Estimates for ideal, clean interfaces

crystal, theory, remark, result
FeBO₃ (101̄1) on ZnSb₂O₆ (101), surrogate r²SCAN+rVV10, -, work of separation (WoS) 1.34 J/m^2
NiSi₂ (111) on Rb₂Se (110), surrogate r²SCAN+rVV10, this method failed a lab check: work of separation, work of separation (WoS) 0.67 J/m^2
Fm-3m AgBr(110) on Pm-3m SrTiO3(100), surrogate r²SCAN+rVV10, -, work of separation (WoS) 0.73 J/m^2
interface between Sb (0001) and Mo₂B (101), surrogate r²SCAN+rVV10, "this method has passed no lab check, and failed one on pairs that react", interfacial cleavage energy 2.33 J/m^2
Pnma TiSi(001) on P63/mmc Ta4AlC3(0001), surrogate r²SCAN+rVV10, -, work of separation (WoS) 3.91 J/m^2
interface between Cu (111) and V₂C (110), surrogate r²SCAN+rVV10, "this method has passed no lab check, and failed one on pairs that react", interfacial cleavage energy 3.38 J/m^2
ScSb (100) on TaSi₂ (0001), surrogate r²SCAN+rVV10, -, work of separation (WoS) 2.06 J/m^2
Pm-3m BaZrO3(100) on P63/mmc BN(0001), surrogate r²SCAN+rVV10, -, work of separation (WoS) 0.49 J/m^2
TiSi₂ (001) (Cmcm) on ThNi₂ (101̄0), surrogate r²SCAN+rVV10, -, work of separation (WoS) 4.5 J/m^2
Mo (100) on Mo₅Si₃ (100), surrogate r²SCAN+rVV10, -, work of separation (WoS) 4.9 J/m^2
Pm-3m Fe4N(100) on P63/mmc NiSb(10-10), surrogate r²SCAN+rVV10, -, work of separation (WoS) 2.84 J/m^2
ZnSiO₃ (100) on BeO (101̄0), surrogate r²SCAN+rVV10, -, work of separation (WoS) 1.21 J/m^2
TaN (112̄0) (P6̄m2) on BeTe (111)A, surrogate r²SCAN+rVV10, this method failed a lab check: work of separation, work of separation (WoS) 1.79 J/m^2
K₂Se (110) on NaO (101̄0), surrogate r²SCAN+rVV10, -, work of separation (WoS) 0.76 J/m^2
IrGe₄ (0001) on MgB₂ (0001), surrogate r²SCAN+rVV10, -, work of separation (WoS) 3.27 J/m^2
SrSn (001) on TbZn (100), surrogate r²SCAN+rVV10, -, work of separation (WoS) 1.69 J/m^2
monoclinic ZrO₂ (111̄) on InTaO₄ (010), surrogate r²SCAN+rVV10, -, work of separation (WoS) 1.04 J/m^2
Cu₂CdSnS₄ (001) on Ba₃GeO (010), surrogate r²SCAN+rVV10, -, work of separation (WoS) 1.39 J/m^2
AlB2-type YSi₂ (101̄0) on Ti₂GaC (0001), surrogate r²SCAN+rVV10, -, work of separation (WoS) 3.62 J/m^2
Fm-3m Ag(110) on Cmcm CrB(010), surrogate r²SCAN+rVV10, -, work of separation (WoS) 2.82 J/m^2
ZrRh₃ (110) on Ag₂O (110), surrogate r²SCAN+rVV10, this method failed a lab check: work of separation, work of separation (WoS) 4.31 J/m^2
Pnma ZrPtGe(100) on Pnma CoB(210), surrogate r²SCAN+rVV10, -, work of separation (WoS) 4.18 J/m^2
TiRu (110) on Ti₃Ge (110), surrogate r²SCAN+rVV10, -, work of separation (WoS) 3.76 J/m^2
Ir₃Si (101) on fcc Co (111), surrogate r²SCAN+rVV10, -, work of separation (WoS) 4.38 J/m^2
Fm-3m Mg2Si(111) on P21/m PbTi3O7(100), surrogate r²SCAN+rVV10, -, work of separation (WoS) 1.28 J/m^2
LuIr₂ (111) on TlI (001), surrogate r²SCAN+rVV10, this method failed a lab check: work of separation, work of separation (WoS) 1.21 J/m^2
ScRh₃ (110) on CdTe (110), surrogate r²SCAN+rVV10, this method failed a lab check: work of separation, work of separation (WoS) 2.09 J/m^2
Ta₂Se (001) on V₂AlC (0001), surrogate r²SCAN+rVV10, -, work of separation (WoS) 2.32 J/m^2
P-4m2 InGaAs2(100) [zincblende (110)] on Fddd SrN6(011), surrogate r²SCAN+rVV10, -, work of separation (WoS) 0.57 J/m^2
Zr₅Te₄ (100) on Pt₃Si (101̄), surrogate r²SCAN+rVV10, -, work of separation (WoS) 1.68 J/m^2
P21/c MoO2(100) on R3m KBrO3(11-20), surrogate r²SCAN+rVV10, this method failed a lab check: work of separation, work of separation (WoS) 1.93 J/m^2
C2/c Nb2O5(100) on Pnma Ca2SiO4(010), surrogate r²SCAN+rVV10, -, work of separation (WoS) 1.58 J/m^2